Output of a DFT surrogate (not simulated directly)

ML-r2SCAN meta-GGA run on BaIrSi (Imm2) finished: universal anisotropy index A^U = 4.3
ML-r2SCAN meta-GGA run on Y2CuGa8 (P4/mmm) finished: universal anisotropy index A^U = 0.202
ML-r2SCAN meta-GGA run on CaRuCoSn (F-43m) finished: universal anisotropy index A^U = 0.33
ML-r2SCAN meta-GGA run on YSc2Au4Ga (R-3m) finished: universal anisotropy index A^U = 2.16
ML-r2SCAN meta-GGA run on Sc2ZrPdGa2Sn3 (Amm2) finished: universal anisotropy index A^U = 1.15
ML-r2SCAN meta-GGA run on CaMgCu2Se4O16 (P2_1/c) finished: universal anisotropy index A^U = 0.58
ML-r²SCAN+U run on MgCoMn3O8 (R-3m) finished: universal anisotropy index A^U = 1.59
ML-r2SCAN meta-GGA run on Zr4V6Zn22Ir5 (R-3m) finished: universal anisotropy index A^U = 0.093